Estimates for ideal, clean interfaces

[ML-predicted r2SCAN+rVV10] K3Sb (0001) (P63/mmc) with an IrGe4 (0001) (P3121) overlayer (remark: this method failed a lab check: work of separation): work of separation = 1.18 J/m²
[ML-predicted r2SCAN+rVV10] Pnma LaScO3(100) on Pnma LaLuO3(100): work of separation = 2.8 J/m²
[ML-predicted r2SCAN+rVV10] Pm-3m TmMg(100) on I4/mcm W2B(101): work of separation = 3.82 J/m²
[ML-predicted r2SCAN+rVV10] TmIn3 (100) (Pm-3m) with a CoGa3 (001) (P42/mnm) overlayer: work of separation = 2.44 J/m²
[ML-predicted r2SCAN+rVV10] InGaN2 (010) (Pmc21) [wurtzite (10-10)] with a Nb3S4 (11-20) (P63/m) overlayer (remark: this method failed a lab check: work of separation): work of separation = 1.43 J/m²
[ML-predicted r2SCAN+rVV10] W(110) on SnO2(110) (rutile structure) (remark: this method failed a lab check: a work of adhesion's change between two substrates): work of separation = 2.48 J/m²
[ML-predicted r2SCAN+rVV10] CdO (100) (Fm-3m) with a P (010) (Cmce) overlayer: work of separation = 0.55 J/m²
[ML-predicted r2SCAN+rVV10] PbS (100) (Fm-3m) with a MnGa (001) (P4/mmm) overlayer (remark: this method failed a lab check: work of separation): work of separation = 1.84 J/m²
[ML-predicted r2SCAN+rVV10] TbZn (110) (Pm-3m) with a ZrPtGe (001) (Pnma) overlayer: work of separation = 3.12 J/m²
[ML-predicted r2SCAN+rVV10] InP (111)B (F-43m) with a Ti3AlC2 (0001) (P63/mmc) overlayer (remark: this method failed a lab check: work of separation): work of separation = 3.66 J/m²
[ML-predicted r2SCAN+rVV10] Sr3Ti2O7 (001) (I4/mmm) with a K2Pt (111) (Fm-3m) overlayer: work of separation = 0.43 J/m²
[ML-predicted r2SCAN+rVV10] Ti3InN (111) (Pm-3m) with a PrB6 (111) (Pm-3m) overlayer: work of separation = 3.54 J/m²
[ML-predicted r2SCAN+rVV10] MoC (11-20) (P-6m2) with an YAg (110) (Pm-3m) overlayer: work of separation = 3.67 J/m²
[ML-predicted r2SCAN+rVV10] SrCl2 (110) (Fm-3m) with an YSF (0001) (P63/mmc) overlayer: work of separation = 0.69 J/m²
[ML-predicted r2SCAN+rVV10] NbGa3 (112) (I4/mmm) with a CaAg (010) (Cmcm) overlayer: work of separation = 1.71 J/m²
[ML-predicted r2SCAN+rVV10] Pm-3m Ti3InN(100) on R-3m KDyS2(0001) (remark: this method failed a lab check: work of separation): work of separation = 0.34 J/m²
[ML-predicted r2SCAN+rVV10] ZrB2 (10-11) (P6/mmm) with a W2C (010) (Pbcn) overlayer: work of separation = 4.42 J/m²
[ML-predicted r2SCAN+rVV10] Ti (0001) (P63/mmc) with a Ti2C (100) (Fd-3m) overlayer: work of separation = 3.76 J/m²
[ML-predicted r2SCAN+rVV10] P63/mmc Nd(0001) on P63/mmc Tm(0001): work of separation = 2.17 J/m²
[ML-predicted r2SCAN+rVV10] Ag3Sn (100) (Pmmn) with an In (101) (I4/mmm) overlayer: work of separation = 1.28 J/m²
[ML-predicted r2SCAN+rVV10] CsHgF3 (100) (Pm-3m) with a KBr (100) (Fm-3m) overlayer: work of separation = 0.94 J/m²
[ML-predicted r2SCAN+rVV10] InP (111)A (F-43m) with a NbIr (101) (P4/mmm) overlayer (remark: this method failed a lab check: work of separation): work of separation = 2.5 J/m²
[ML-predicted r2SCAN+rVV10] Ba4Sb2O (101) (I4/mmm) with a CoSi2 (110) (Fm-3m) overlayer (remark: this method failed a lab check: work of separation): work of separation = 1.31 J/m²
[ML-predicted r2SCAN+rVV10] Cmcm YSi(001) on Pm-3m TiRu(110): work of separation = 2.96 J/m²
[ML-predicted r2SCAN+rVV10] MgF2 (101) (P42/mnm) with an Ir (111) (Fm-3m) overlayer (remark: this method failed a lab check: work of separation): work of separation = 0.73 J/m²
[ML-predicted r2SCAN+rVV10] P4/mmm FePd(001) on Fm-3m LiF(100) (remark: this method failed a lab check: work of separation): work of separation = 1.28 J/m²
[ML-predicted r2SCAN+rVV10] Ba2ZrO4 (001) (I4/mmm) with a NbN (10-11) (P-6m2) overlayer (remark: this method failed a lab check: work of separation): work of separation = 1.1 J/m²
[ML-predicted r2SCAN+rVV10] Si3Ge (112) (P-4m2) [diamond structure (110)] with a K (100) (Im-3m) overlayer (remark: this method failed a lab check: work of separation): work of separation = 1.27 J/m²
[ML-predicted r2SCAN+rVV10] Cmcm YGe(001) on P42/mnm SnO2(100) (remark: this method failed a lab check: work of separation): work of separation = 2.02 J/m²
[ML-predicted r2SCAN+rVV10] MgCu2 (110) (Fd-3m) with a HfTe2 (0001) (P-3m1) overlayer: work of separation = 1.15 J/m²
[ML-predicted r2SCAN+rVV10] CoSn2 (100) (I4/mcm) with a HfRu (100) (Pm-3m) overlayer: work of separation = 3.38 J/m²
[ML-predicted r2SCAN+rVV10] NdS2 (010) (P21/c) with a BiOBr (001) (P4/nmm) overlayer: work of separation = 0.43 J/m²